Machine-learning estimates, not calculations

formula; method; remark; result
Ce(001)/Al2O3(100) (β-gallia structure); surrogate r2SCAN+rVV10; this method failed a lab check: a work of adhesion's change between two substrates; ideal work of separation (W_sep) 0.93 J m⁻²
rhombohedral RbErO2(0001)/hexagonal ScAl3C3(10-12) interface; surrogate r2SCAN+rVV10; -; separation work 0.64 J m⁻²
H-phase Ti2AlN(0001)/hexagonal Tm(10-10) interface; surrogate r2SCAN+rVV10; -; separation work 3.17 J m⁻²
cubic LaS(100)/PbFCl-type LaSF(001) interface; surrogate r2SCAN+rVV10; this method failed a lab check: work of separation; separation work 1.49 J m⁻²